Output of a DFT surrogate for materials that may not exist (not simulated directly):

When the (112̄0) surface of Y₆AlCoN₄ (P3m1) is calculated with ML-r²SCAN, the work function is 2.66 eV. We ran ML-PBEsol on the (110) surface of La3FeSn3 (C2/m) and found that its work function is 2.97 eV. When antisite Hg on the Mg sublattice in ordered Mg₀.₅Hg₀.₅SnAs₂ (I4̄) (at the chemical potential limit most favorable to the defect) is calculated with ML-r2SCAN+rVV10 with HSE06 band edges (remark: further charges may be stable), the defect formation energy E^f for a mid-gap Fermi level is 0.05 eV. When the junction between β-In₀.₅Ga₁.₅O₃ and β-Al₀.₇₅In₀.₂₅GaO₃, (001) orientation, at the in-plane lattice constant of β-Ga₂O₃ is calculated with an ML model of a dielectric-dependent hybrid+SOC (remark: this method failed a lab check), the electron barrier from β-In₀.₅Ga₁.₅O₃ into β-Al₀.₇₅In₀.₂₅GaO₃ is 0.78 eV. When Co–P–C metallic glass (75 at.% Co, 14 at.% P and 11 at.% C) is calculated with ML-r²SCAN (remark: a learned potential made the glass), the energy of formation ΔE_f is 0.06 eV/atom. When Gd₄CuIn (P4/mmm) is calculated with ML-r²SCAN, the ρ(300 K) is 70 μΩ·cm. We ran ML-r2SCAN+rVV10 on the (110) surface of KTlSe2 (I4/mcm) and found that its valence band maximum below the vacuum level is 3.69 eV. We ran ML-r2SCAN+rVV10 with HSE06 band edges on interstitial Se in Mg2SSe (Cm) (in the growth that favours it most) (remark: further charges may be stable) and found that its defect formation energy E^f for a mid-gap Fermi level is 1.78 eV. When the junction between In₀.₁₈₇₅Al₀.₅₆₂₅Ga₀.₂₅Sb and In₀.₆₈₇₅Al₀.₂₅Ga₀.₀₆₂₅As, (110) orientation, at the in-plane lattice constant of InAs is calculated with ML-HSE06+SOC (remark: this method failed a lab check), the electron barrier from In₀.₁₈₇₅Al₀.₅₆₂₅Ga₀.₂₅Sb into In₀.₆₈₇₅Al₀.₂₅Ga₀.₀₆₂₅As is -1.04 eV. When amorphous zinc tin aluminum tungsten oxide (Sn/(Zn+Sn+Al+W) = 0.19, Al/(Zn+Sn+Al+W) = 0.16, W/(Zn+Sn+Al+W) = 0.12) is calculated with ML-r2SCAN+rVV10 (remark: a learned potential made the glass), the modulus of elasticity is 99 GPa. When Ca₂₄Co₅ScO₃₆ (P3̄) is calculated with ML-r2SCAN+U, the estimated E_g is 0.67 eV. We ran ML-LDA on AlP₂O₂ (P3̄m1) and found that its G-modulus is 60 GPa. When P42/mnm IrO2(101) on I41/amd HfSiO4(101) is calculated with ML-r2SCAN+rVV10 with HSE06 band edges (remark: this method failed a lab check), the Schottky barrier to the conduction band is 4.55 eV. We ran ML-r2SCAN+rVV10 on LaOCl (Pnma) (at 300 K) and found that its isotopically pure lattice thermal conductivity is 4.0 W m⁻¹ K⁻¹. We ran ML-r²SCAN on hydrogen in silver at 600 K and found that its free energy of solute segregation to grain boundaries is 0.00 eV. We ran ML-r2SCAN+rVV10 on a-IGZO (In:Ga:Zn = 73:15:12) (remark: a learned potential made the glass) and found that its modulus of elasticity is 108 GPa. When amorphous boron lanthanum indium aluminum oxide (B₀.₃₈La₀.₂₇In₀.₂₇Al₀.₀₈O₁.₅) is calculated with ML-r2SCAN+rVV10 (remark: a learned potential made the glass), the density ρ is 5.08 g/cm3. We ran ML-r²SCAN on the (10-4) surface of Sc4Hf3O12 (P-1) and found that its valence band maximum below the vacuum level is 6.72 eV. When LiPO₃ (C2/m) is calculated with ML-r²SCAN (remark: without LO-TO splitting), the highest optical phonon frequency at Γ is 1245 cm-1. When the Re₃Mo/ZrO₂ interface is calculated with ML-r²SCAN (remark: a learned potential made the glass; this method failed a lab check), the effective workfunction Φ_eff is 4.16 eV. When Li₂O(111) (Fm3̄m) deposited on CeO₂(111) (Fm3̄m) is calculated with ML-r2SCAN+rVV10 (remark: this method failed a lab check), the work of separation W_sep is 0.59 J m-2. When La₈Mg₅Zn₆Sn₂Ru₂ (P4̄m2) is calculated with ML-r2SCAN, quasi-harmonic to first order, the mean linear thermal expansion coefficient at 300 K from r2SCAN is 13.4 ppm/K. We ran ML-r²SCAN on CoRhSe4 (P21/c) and found that its Drude plasma energy ħΩ_p is 1.58 eV. We ran ML-r²SCAN on amorphous hafnium lanthanum aluminum oxide (La/(Hf+La+Al) = 0.29, Al/(Hf+La+Al) = 0.08) (remark: a learned potential made the glass) and found that its static relative permittivity ε_r is 20.2.